Properties predicted by machine learning for known or invented materials:

YAsO3 in Pnma, (100) facet, from the bulk band edges
functional: ML-HSE06
ionization potential: 6.23 eV

Ti3ZrO8 in P-1, (-111) surface, from the bulk band edges
functional: ML-HSE06
ionization potential: 8.15 eV